Rough figures, taken from calculations and perturbed at random.

Approximate r²SCAN with hybrid band edges predicts the electron barrier for an amorphous Hf0.8Mg0.2O1.8 gate dielectric on Si (remark: a learned potential made the glass; this method failed its lab check) to be 1.50 eV.
The approximate r²SCAN (VASP, on a learned potential's structure, cutoff ev: 450, mesh ang: 32, semicore: True) segregation energy per defect for a (11-24) GB in Ru (configuration 2) with interstitial C at site 3 is about -1.27 eV.
Approximate DFT-HSE06 predicts the binding energy (positive if they attract) (between neutral defects) for the germanium-carbon pair (Ge_Si–C_O) in alpha-quartz silica (remark: C_O–Ge_Si can rearrange into a lower defect) to be 0.7 eV.
If approximate PBE0 is used for the zinc-nitrogen pair (Zn_Ga–N_O) in IGZO (InGaZnO4) (P2/m, atomically ordered alloy) (remark: the host may rearrange around N_O–Zn_Ga(+4); N_O–Zn_Ga(+4) may not be converged; N_O–Zn_Ga(+3) may not be converged), the resulting transition level above valence band (+4/+3) is 1.22 eV.
Estimated shift of the electron barrier for As_Ge on the film side of the a-Ti0.50(Si,Ge)0.50/Si0.5Ge0.5 contact (sample 4, site 6, neighbors: 7 Ti + 1 Ge + 1 Si) (approximate HSE06 with spin–orbit coupling): about 0.1 eV.
